ML-r2SCAN+rVV10 gives a-(MgO)₀.₄₅(ZrO₂)₀.₄₁(HfO₂)₀.₁₄ (remark: a learned potential made the glass) a mass density ρm of 5.33 g/cm^3.